Estimated by a model fitted to DFT

| formula | method | remark | work of separation [J/m²] |
|---|---|---|---|
| cubic LuPd (100) deposited on cubic LaSn3 (100) | ML-r2SCAN+rVV10 | - | 3.01 |
| AlB2-type YbSi2 (11-20) deposited on hexagonal CdS (10-10) | ML-r2SCAN+rVV10 | this method failed a lab check: work of separation | 1 |
| tetragonal Ba3TiS5 (001) deposited on cubic SrZrO3 (100) | ML-r2SCAN+rVV10 | - | 0.98 |
| orthorhombic Zr3AlN (001) deposited on orthorhombic SrZrO3 (001) | ML-r2SCAN+rVV10 | this method failed a lab check: work of separation | 2 |
| fcc Pb (100) deposited on hexagonal Nb3Te4 (10-10) | ML-r2SCAN+rVV10 | - | 1.03 |
| CsCl-type PrHg (100) deposited on cubic LaZn (110) | ML-r2SCAN+rVV10 | - | 1.92 |
| cubic LiZn (111) deposited on tetragonal Ba4As2O (001) | ML-r2SCAN+rVV10 | this method failed a lab check: work of separation | 0.93 |
| I4/mmm PbF4(001) on Fm-3m CaO(100) | ML-r2SCAN+rVV10 | - | 0.92 |